Estimated by a model fitted to DFT

Task: estimate the ML-estimated DFT-HSE06 result for the (W_Hf–Nb_Hf) defect complex in monoclinic HfO2.
Answer: binding energy (positive if they attract) (between neutral defects) 0.05 eV

Task: estimate the ML-predicted DFT-HSE06 result for interstitial Na next to interstitial Na in diamond cubic Si [Fd-3m].
Answer: binding energy (positive if they attract) (Na_i(+1) + Na_i(+1) + 2 e⁻ → Na_i–Na_i(0)) -0.03 eV

Task: estimate the estimated DFT-HSE06 result for the (Ta_Ga–Na_In) defect complex in monoclinic ZnGaInO4 [P2/m] (ordered alloy phase).
Answer: binding energy (positive if they attract) (Na_In(0) + Ta_Ga(+2) → Na_In–Ta_Ga(+2)) 0.29 eV

Q: What does estimated DFT-r2SCAN give for the Br–vacancy pair moving on the O sublattice in tetragonal SnO (charge state +3)?
A: The migration barrier is 1.48 eV.

Q: What does ML-DFT-r2SCAN give for Zr migration by the interstitial mechanism in LaAlO3 [R-3c] (rhombohedral, charge +4)?
A: The migration barrier is 2.86 eV.

Task: estimate the estimated DFT-HSE06 result for the (Zn_Ga–Mo_Ga) defect complex in monoclinic Ga2O3.
Answer: binding energy (positive if they attract) (Mo_Ga(0) + Zn_Ga(-1) → Mo_Ga–Zn_Ga(-1)) 0.05 eV

Task: estimate the ML-DFT-HSE06 result for interstitial Hf (Hf_i) diffusion in zinc-blende GaSb (charge state +2).
Answer: migration barrier 1.6 eV

Task: estimate the surrogate DFT-HSE06 result for Ge on Ti's site next to P on O's site in rutile TiO2 [P42/mnm].
Answer: binding energy (positive if they attract) (between neutral defects) 0.31 eV

Task: estimate the estimated DFT-r2SCAN result for interstitial C (C_i) diffusion in orthorhombic Si2N2O (charge state +4).
Answer: migration barrier 1.79 eV

Task: estimate the ML-predicted DFT-HSE06 result for the (Te_O–In_Ge) defect complex in argutite (GeO2) (remark: shallow levels aren't counted).
Answer: transition level above valence band (+1/0) 1.63 eV

Q: What does estimated DFT-HSE06 give for the (Nb_Al–As_Al) defect complex in alpha-Al2O3 (remark: shallow levels aren't counted)?
A: The transition level below conduction band (-1/-2) is 2 eV.

Q: What does estimated DFT-HSE06 give for the (Be_i–C_S) defect complex in 2H-MoS2 [P63/mmc]?
A: The binding energy (positive if they attract) (C_S(-1) + Be_i(+1) → C_S–Be_i(0)) is 3.2 eV.